A fitted model's guesses for known or invented materials (not first-principles results)

Cu$_4$GeO$_4$ in Pcca, no. 54, (010) surface
functional: ML-r2SCAN+U+rVV10
valence band maximum below the vacuum level: 5.51 eV